Estimated by a model fitted to DFT

With estimated HSE06, we obtain for the Ga_Zn-Zn_O pair in wurtzite ZnO a binding energy of the pair in charge state +3 of -0.86 eV.